| formula | space group | method | remark | result |
|---|---|---|---|---|
| K4B4As3PO16F4 | P-1 | ML-DFT (r2SCAN) | - | ε(0) 5.46 |
| Hf6O3C4 | P-6m2 | ML-DFT (PBEsol) | - | shear modulus μ 128 GPa |
| non-crystalline silicon yttrium aluminum oxide (Y/(Si+Y+Al) = 0.3, Al/(Si+Y+Al) = 0.06) | - | ML-DFT (r2SCAN) | a learned potential made the glass | form. energy -3.19 eV/atom |
| crystalline Ir3Ni in contact with a-HfO2 | - | ML-DFT (r2SCAN) | a learned potential made the glass; this method failed a lab check | EWF 4.95 eV |